# Predictions of a model fitted to DFT (not first-principles results)

Fm-3m Au(111) on P4/mmm CoPt(100) by ML-r²SCAN+rVV10 -> contact potential Vc 0.64 eV
Ta2N (11-2-1) grown on AuZn (110), lattice match 2 by ML-r²SCAN+rVV10 -> contact potential Vc -0.64 eV